| Compound | Space group | System | Method | Lattice thermal conductivity κ<sub>l</sub> in the absence of isotopic disorder [W/mK] |
|---|---|---|---|---|
| NaSbTeO<sub>6</sub> | P-31c | at 300 K | ML-r²SCAN | 8.7 |
| K<sub>2</sub>Na<sub>2</sub>TeS | P4mm | at 300 K | ML-r²SCAN+rVV10 | 1.62 |